Surrogate-model predictions

monoclinic HfO2 (space group P21/c), C substituting for Hf next to substitutional W on the Hf site | ML-predicted HSE06 | binding energy (positive if they attract) (Fermi level at mid-gap): 0.95 eV
bixbyite Y2O3, Ni interstitial paired with the P_O substitutional defect at nearest-neighbour distance | surrogate HSE06 | fixed-charge binding energy (q = +3): 0.65 eV
wurtzite AlN, Cl replacing a N atom next to a N interstitial | surrogate HSE06 | E_B (neutral): 3.74 eV
SiGe, ordered as zinc blende (the real alloy is random), one B atom in place of a host Si atom next to a single Sn atom replacing Si | surrogate HSE06 | binding energy with pair and constituents neutral: 0.09 eV
wurtzite ZnO, nearest-neighbour configuration of substitutional Ga on the Zn site and Zn on the O sublattice | estimated HSE06 | energy gain upon Ga_Zn(+1) + Zn_O(+4) → Ga_Zn–Zn_O(+5): -1.51 eV
h-BN, complex of a Zn_B substitution and a vacant N site | surrogate HSE06 | binding energy when E_F lies at the conduction band's bottom: 1.92 eV
anatase TiO2, Y on Ti's site next to interstitial Cu | ML-estimated HSE06 | binding energy (positive if they attract) (Y_Ti(-1) + Cu_i(+1) → Y_Ti–Cu_i(0)): 0.11 eV
α-Al2O3, nearest-neighbor pair of Zn on the Al site and P at an Al site | ML-HSE06 | association energy for P_Al(+2) + Zn_Al(0) → P_Al–Zn_Al(+2): 0.31 eV
zinc-blende ZnTe, vacant Zn site beside Re on the Zn site | ML-predicted HSE06 | energy gain upon Re_Zn(+1) + v_Zn(-1) → Re_Zn–v_Zn(0): 0.46 eV
hexagonal GeO2, In on Ge's site next to a vacancy of O | ML-HSE06 | binding energy of the -1 complex: 0.62 eV
2H-MoS2, Ti_Mo-Mo_i complex | surrogate HSE06 | neutral complex dissociation energy: 3.59 eV
4H-SiC, V_C defect and a single Ga atom replacing C on neighbouring sites | ML-estimated HSE06 | reaction energy gain for Ga_C(0) + v_C(+2) → Ga_C–v_C(+2): 1.42 eV
tetragonal SrTiO3 (space group I4/mcm), N_O substitution beside a Mg_Ti substitution | surrogate HSE06 | binding energy with pair and constituents neutral: 2.21 eV
zircon, ZrSiO4, In occupying one Si site as a nearest neighbour of an empty O lattice site | ML-HSE06 | binding energy with pair and constituents neutral: 3.98 eV
diamond, complex of substitutional gallium on the carbon sublattice and a C_i interstitial | ML-HSE06 | binding energy (positive if they attract) (Ga_C(-1) + C_i(+1) → Ga_C–C_i(0)): 2.84 eV
bixbyite In2O3, 1NN complex of Ge at a site normally held by In with interstitial Na | ML-predicted HSE06 | fixed-charge binding energy (q = +2): -0.17 eV
bixbyite Sc2O3, nearest-neighbour pair of a single Fe interstitial and Sn on the Sc sublattice | ML-HSE06 | defect-pair binding energy for Sn_Sc(-1) + Fe_i(0) → Sn_Sc–Fe_i(-1): 0.43 eV
wurtzite GaN (space group P63mc), nearest-neighbor pair of an extra, interstitial oxygen atom and magnesium replacing a gallium atom | ML-HSE06 | complex binding energy for total charge +1: 1.3 eV
CaF2 (space group Fm-3m), N_F substitution next to antimony in place of one calcium atom | surrogate HSE06 | neutral binding energy: 4.81 eV
beta-Ga$_2$O$_3$ (space group C2/m), interstitial beryllium atom neighboring an interstitial vanadium atom | ML-estimated HSE06 hybrid DFT | association energy (positive means attraction) for ($\mathrm{Be_{i}}$–$\mathrm{vanadium_{i}}$)$^{+5}$ from $\mathrm{Be_{i}}^{+2}$ + $\mathrm{vanadium_{i}}^{+3}$: -1.42 eV
rock-salt MgO, C on O's site next to N on O's site | estimated HSE06 | binding energy (positive if they attract) (between neutral defects): 1.82 eV
silicon, nearest-neighbour configuration of substitutional Al on the Si site and an extra Na atom between lattice sites | ML-predicted HSE06 | binding energy, neutral complex from neutral partners: 1.71 eV
zinc-blende GaAs, complex of Fe substituting for Ga and a H atom at an interstitial site | ML-HSE06 | defect-pair binding energy for Fe_Ga(-1) + H_i(+1) → Fe_Ga–H_i(0): 0.94 eV
diamond-cubic Ge (space group Fd-3m), substitutional Zn on the Ge site in the first coordination shell of the Lu-on-Ge substitution | ML-predicted HSE06 | charge-neutral pair binding energy: 1.35 eV